Surrogate-model predictions

We ran surrogate r²SCAN+rVV10 on V8N(100) (P4_2/mnm) on PdAs2(110) (Pa-3) and found that its work of separation is 3.88 J/m². When a film of Pt3Sn(111) on Sn-terminated Zr2SnC(0001) (211 MAX structure) is calculated with surrogate r²SCAN+rVV10 (remark: this method has passed no lab check, and failed one on pairs that react), the work of separation is 2.75 J/m². When P4/mbm Mo3B2(201) on I4/mcm RbN3(001) is calculated with surrogate r²SCAN+rVV10 (remark: this method failed a lab check: work of separation), the work of separation is 0.93 J/m². We ran surrogate r²SCAN+rVV10 on a film of Ga(010) on ScN(001) (rock salt structure) (remark: this method failed its lab check) and found that its work of separation is 0.92 J/m². When Fm-3m HfB12(111) on P42/mnm RuO2(101) is calculated with surrogate r²SCAN+rVV10, the work of separation is 4.1 J/m². We ran surrogate r²SCAN+rVV10 on Pm-3m LaZn(100) on P-421c Pd4Se(110) and found that its work of separation is 4.06 J/m². When WC(11-20) (P-6m2) on V2C(010) (Pbcn) is calculated with surrogate r²SCAN+rVV10, the work of separation is 6.04 J/m². We ran surrogate r²SCAN+rVV10 on CoAl(110) (Pm-3m) on Pb2ZrTiO6(110) (I4mm) [perovskite (100)] (remark: this method failed a lab check: work of separation) and found that its work of separation is 1.71 J/m². We ran surrogate r²SCAN+rVV10 on NbN(10-10) (P-6m2) on MnPt(110) (P4/mmm) and found that its work of separation is 2.47 J/m². We ran surrogate r²SCAN+rVV10 on Pm-3m KTaO3(110) on Fm-3m CaS(100) and found that its work of separation is 0.81 J/m². We ran surrogate r²SCAN+rVV10 on K2Se(110) (Fm-3m) on ZnS(110) (F-43m) and found that its work of separation is 0.67 J/m². We ran surrogate r²SCAN+rVV10 on Sr3V2O8(01-12) (R-3m) on LaTaO4(100) (P2_1/c) and found that its work of separation is 1.44 J/m².